Estimates for ideal, clean interfaces

Crystal	Method	Remark	Interface separation energy [J/m²]
HoTe(100) [Fm-3m]/BaMg2Sb2(0001) [P-3m1] interface	ML-r2SCAN+rVV10	this method failed a lab check: work of separation	0.74
ScAl3N4(010) [Cm] [wurtzite (11-20)]/KH(110) [Fm-3m] interface	ML-r2SCAN+rVV10	-	1.09
TaB2(10-11) [P6/mmm]/TiAl3(101) [I4/mmm] interface	ML-r2SCAN+rVV10	-	2.94
I4/mmm TiAl3(112) on I4/mmm TiH2(101)	ML-r2SCAN+rVV10	-	2.33
P-3m1 Ta2C(10-10) on R-3m PdCoO2(0001)	ML-r2SCAN+rVV10	-	6.61
TeO3(01-12) [R-3c]/ZnS(110) [F-43m] interface	ML-r2SCAN+rVV10	-	1.45
R-3m NaInS2(10-11) on R-3m CdCl2(0001)	ML-r2SCAN+rVV10	-	0.21
Pm-3m Ti3AlN(110) on R-3m RbTbS2(10-14)	ML-r2SCAN+rVV10	this method failed a lab check: work of separation	1.99